Please note that all values here are machine-learned estimates of the indicated method's results, not actual calculations or measurements. Some random noise has been added.

Turning to a single H interstitial placed at the Os-on-Si(001) interface (remark: an idealized interface), the surrogate r2SCAN solute segregation energy (energy with the dopant at its preferred interface site less that with it in the semiconductor) amounts to -1.8 eV.
Using surrogate r2SCAN, we find that the interfacial segregation energy (energy at the preferred interface site, taking the semiconductor interior as zero) for LaZn4 (relaxed from COD 2018489) on Si(001) with Cr at an interstitial site at the interface (remark: an idealized interface) is -2.31 eV.
In surrogate r2SCAN, the best-site segregation energy (interface minus semiconductor interior) associated with the Ti interstitial at the plane of contact between GdSi2 and Si(110) (remark: an idealized interface) is -2.1 eV.
Within the surrogate r2SCAN approximation, the dopant segregation energy (positive if the dopant prefers the semiconductor interior to every interface site) for Li at an interstitial site at the NbRh3 (relaxed from COD 1539040)/Si(001) interface (remark: an idealized interface) takes the value -1.16 eV.
As for one N atom in an interstitial position placed at the Sr (fcc)-on-Si(111) interface (remark: an idealized interface), the segregation energy with surrogate r2SCAN comes out at about -2.0 eV.
Entry for Au at an interstitial site at the interface of Ge(110) with an overlayer of Ag (remark: an idealized interface): surrogate r2SCAN interfacial dopant segregation energy = -1.7 eV.
In the surrogate r2SCAN description of the W_i defect at the interface that Si(001) forms with TaS2 (remark: an idealized interface), the bulk-to-interface segregation energy is -2.1 eV.
Checked the surrogate r2SCAN solute segregation energy (energy with the dopant at its preferred interface site less that with it in the semiconductor) for substitutional Sn at the plane of contact between IrSi (MnP type) and SiGe(110) (remark: an idealized interface) and got about 0.22 eV.
The surrogate r2SCAN result for the minimum segregation energy (interface minus semiconductor interior, at the most favourable site) of the Ni_i defect at the amorphous Hf0.7Al0.3O1.59N0.18/SiGe(001) interface (remark: an idealized interface; a learned potential made the glass) is -0.1 eV.
